melt-quenched amorphous TaSiCaOx (Ta:Si:Ca = 53:24:23) was studied in ML-r2SCAN+rVV10 (remark: a learned potential made the glass), where its ΔE_f equals -3.1 eV atom⁻¹.
Al(110) (Fm-3m)/La2SiO5(010) (P2_1/c) was studied in ML-r2SCAN+rVV10 with HSE06 band edges (remark: this method failed a lab check), where its electron barrier height equals 1.8 eV.